Machine-learning estimates, not calculations

formula; theory; remark; result
orthorhombic CaTi₂O₄(010)/tetragonal RbAlF₄(100); estimated r²SCAN+rVV10; this method failed a lab check: work of separation; work of interfacial separation 1 J m-2
I-42d CaGeN2(100) on R-3m TlBiTe2(01-12); estimated r²SCAN+rVV10; -; work of interfacial separation 1.14 J m-2
P63/mmc Zn(0001) on Pm-3n W(111); estimated r²SCAN+rVV10; -; work of interfacial separation 3.89 J m-2
hexagonal TiB₂(0001)/orthorhombic TiB(101); estimated r²SCAN+rVV10; -; work of interfacial separation 6.69 J m-2
cubic HoTe(100)/TaN(10-10) (P-62m); estimated r²SCAN+rVV10; -; work of interfacial separation 2.46 J m-2
monoclinic NdB₃O₆(10-1)/orthorhombic PrScO₃(101); estimated r²SCAN+rVV10; -; work of interfacial separation 1.61 J m-2
hexagonal NbAu₂(10-11)/cubic SrMg(100); estimated r²SCAN+rVV10; -; work of interfacial separation 2.64 J m-2
Fe(110) coating on B-terminated AlB₂(0001); estimated r²SCAN+rVV10; this method has passed no lab check, and failed one on pairs that react; work of separation (WoS) 4.35 J m-2
cubic Nb(110)/tetragonal Ti₅Si₄(101); estimated r²SCAN+rVV10; -; work of interfacial separation 4.15 J m-2
Ce(111) coating on VC(110); estimated r²SCAN+rVV10; this method has passed no lab check, and failed one on pairs that react; work of separation (WoS) 4.45 J m-2
Pnma TiSi(110) on P2/c InNbO4(110); estimated r²SCAN+rVV10; this method failed a lab check: work of separation; work of interfacial separation 1.64 J m-2
hexagonal LaGa₂(0001)/hexagonal Tl(0001); estimated r²SCAN+rVV10; -; work of interfacial separation 1.75 J m-2
rhombohedral Zr₃O(0001)/hexagonal Sr(0001); estimated r²SCAN+rVV10; -; work of interfacial separation 1.77 J m-2
P63mc AlN(0001)B on R-3m Ba3Nb2O8(0001); estimated r²SCAN+rVV10; -; work of interfacial separation 2.11 J m-2
Au(001) coating on Al₂SiO₅(101); estimated r²SCAN+rVV10; this method failed a lab check: a work of adhesion's change between two substrates; work of separation (WoS) 0.64 J m-2
cubic HfN(100)/cubic LiZn(111); estimated r²SCAN+rVV10; -; work of interfacial separation 1.51 J m-2